# Estimates from a network trained on simulations (not calculations)

Formula & Method & Remark & Result \\
\hline
InGaSb (In content 18.75%)/ZnCdTe (Zn content 81.25%) heterostructure (substrate: GaSb(001)) & ML-HSE06 + spin-orbit coupling & this method failed a lab check & ΔE$_{v}$ (In$_{0.1875}$Ga$_{0.8125}$Sb relative to Zn$_{0.8125}$Cd$_{0.1875}$Te) 0.76 eV \\
ZnSe/AlAs on Ge(001) & ML-HSE06 + spin-orbit coupling & this method failed a lab check & ΔE$_{v}$ (ZnSe relative to AlAs) -0.45 eV \\